Rough figures, taken from calculations and perturbed at random

## monoclinic HfO2 [P21/c], lutetium at a hafnium site next to nitrogen substituting for oxygen
approximate HSE06 results
pair binding energy at total charge -2: -0.33 eV